Estimated by a model fitted to DFT

* LiCoO₂ (0001) [R-3m] covered by Sr₂ZnN₂ (110) [I4/mmm]: ML-r2SCAN+rVV10 work of interfacial separation 1.26 J/m^2